Estimated by a model fitted to DFT

Q: What does ML-estimated r2SCAN+rVV10 give for the V₃B₂(100)/orthorhombic CsPbBr₃(010) interface (remark: this method failed a lab check: work of separation)?
A: The work of separation is 1.86 J/m².

Task: estimate the ML-estimated r2SCAN+rVV10 result for P6/mmm NbB2(10-11) on Fd-3m LaRh2(110).
Answer: work of separation 3.48 J/m²

Task: estimate the ML-estimated r2SCAN+rVV10 result for the Al(100)/Zr₃O(10-11) interface.
Answer: work of separation 2.92 J/m²

Q: What does ML-estimated r2SCAN+rVV10 give for an Au(001)/LaAlO₃(10−14) stack (remark: this method failed a lab check: a work of adhesion's change between two substrates)?
A: The work of separation is 0.9 J/m².

Task: estimate the ML-estimated r2SCAN+rVV10 result for the Ni₃Si(111)/NiTiO₃(0001) interface (remark: this method failed a lab check: work of separation).
Answer: work of separation 1.33 J/m²

Q: What does ML-estimated r2SCAN+rVV10 give for the Mn₂Au(110)/Pd₂Si(11-21) interface?
A: The work of separation is 2.7 J/m².

Q: What does ML-estimated r2SCAN+rVV10 give for the VB(010)/CdGeAs₂(101) interface (remark: this method failed a lab check: work of separation)?
A: The work of separation is 2.62 J/m².

Task: estimate the ML-estimated r2SCAN+rVV10 result for I4/mmm ZrH2(101) on Pnma NiSi(111).
Answer: work of separation 2.81 J/m²

Q: What does ML-estimated r2SCAN+rVV10 give for the SrRuO₃(100)/LaOF(100) interface (remark: this method failed a lab check: work of separation)?
A: The work of separation is 1.87 J/m².

Task: estimate the ML-estimated r2SCAN+rVV10 result for the MgF₂(101)/PrSF(001) interface.
Answer: work of separation 0.5 J/m²

Task: estimate the ML-estimated r2SCAN+rVV10 result for a CuPd(110)/CaSnO₃(001) stack (remark: this method failed a lab check: a work of adhesion's change between two substrates).
Answer: work of separation 1.5 J/m²

Q: What does ML-estimated r2SCAN+rVV10 give for Cmc21 Bi2GeO5(100) on Pm-3m TlCl(100)?
A: The work of separation is 0.31 J/m².